Properties predicted by machine learning for possibly hypothetical materials (not first-principles results).

ML-r2SCAN+U gives monoclinic BaNi3ScO8 (C2/m, no. 12) (at 300 K) an isotopically pure lattice thermal conductivity of 9.7 W/(m K).